{"compound": "monolayer WSSe (S side down) on Au(100)", "method": "ML-r²SCAN+rVV10", "ideal work of separation (unrelaxed) [J/m²]": 0.69}